Surrogate-model predictions

- film of As2O5(100) [P212121] on AlInAs2(100) [P-4m2] [zincblende (110)]: surrogate r2SCAN+rVV10 separation work 1.5 J/m²